Machine-learning estimates, not calculations

formula	functional	work per unit area to separate the interface into two free surfaces [J m-2]
TbHg(110)/CoSi<sub>2</sub>(111) interface	surrogate r2SCAN+rVV10	2.64